Machine-learning estimates for known or invented materials (not calculations)

Task: estimate the ML-r²SCAN result for amorphous Si55Mg45 oxide (remark: a learned potential made the glass).
Answer: predicted band gap (tail states included) 4.30 eV

Task: estimate the ML-r²SCAN result for amorphous Si81Al11La8 oxide (remark: a learned potential made the glass).
Answer: predicted band gap (tail states included) 4.54 eV

Task: estimate the ML-HSE06 result for amorphous Si12Ga3Se85 (remark: a learned potential made the glass).
Answer: predicted Eg excluding tail states 2.30 eV

Task: estimate the ML-r²SCAN+D3 result for amorphous germanium-silicon-tellurium (6 at.% Ge, 21 at.% Si and 73 at.% Te) (remark: a learned potential made the glass).
Answer: predicted Eg excluding tail states 1.17 eV

Q: What does ML-r²SCAN+D3 give for amorphous gallium-germanium-silicon-selenium (26 at.% Ga, 36 at.% Ge, 22 at.% Si and 16 at.% Se) (remark: a learned potential made the glass)?
A: The predicted Eg excluding tail states is 1.55 eV.

Q: What does ML-r²SCAN+D3 give for amorphous silicon-antimony-selenium (4 at.% Si, 5 at.% Sb and 91 at.% Se) (remark: a learned potential made the glass)?
A: The predicted Eg excluding tail states is 1.55 eV.

Q: What does ML-HSE06 give for amorphous germanium-selenium (35 at.% Ge and 65 at.% Se) (remark: a learned potential made the glass)?
A: The predicted Eg excluding tail states is 2.14 eV.

Task: estimate the ML-r²SCAN+D3 result for amorphous gallium-germanium-selenium (12 at.% Ga, 9 at.% Ge and 79 at.% Se) (remark: a learned potential made the glass).
Answer: predicted Eg excluding tail states 1.46 eV

Q: What does ML-r²SCAN+D3 give for amorphous gallium-silicon-tellurium-sulfur (46 at.% Ga, 25 at.% Si, 19 at.% Te and 10 at.% S) (remark: a learned potential made the glass)?
A: The predicted Eg excluding tail states is 1.48 eV.

Task: estimate the ML-HSE06 result for a-Sr-Si-Ta-O (cation ratio Sr:Si:Ta = 47:33:20) (remark: a learned potential made the glass).
Answer: predicted band gap (tail states included) 5.20 eV

Q: What does ML-r²SCAN give for a-Si-Sr-Y-O (cation ratio Si:Sr:Y = 41:33:26) (remark: a learned potential made the glass)?
A: The predicted band gap (tail states included) is 4.33 eV.

Task: estimate the ML-HSE06 result for amorphous Ge42Te58 (remark: a learned potential made the glass).
Answer: predicted Eg excluding tail states 1.19 eV

Task: estimate the ML-r²SCAN+D3 result for amorphous Ge24Ga8S68 (remark: a learned potential made the glass).
Answer: predicted Eg excluding tail states 2.21 eV

Task: estimate the ML-r²SCAN+D3 result for amorphous germanium-silicon-selenium-sulfur (53 at.% Ge, 17 at.% Si, 18 at.% Se and 12 at.% S) (remark: a learned potential made the glass).
Answer: predicted Eg excluding tail states 1.38 eV

Q: What does ML-HSE06 give for amorphous Sc/Ta-doped SiO2 (17 cation % Sc and 7 cation % Ta) (remark: a learned potential made the glass)?
A: The predicted band gap (tail states included) is 5.56 eV.

Task: estimate the ML-r²SCAN+D3 result for amorphous germanium-silicon-selenium-sulfur (31 at.% Ge, 23 at.% Si, 14 at.% Se and 32 at.% S) (remark: a learned potential made the glass).
Answer: predicted Eg excluding tail states 1.65 eV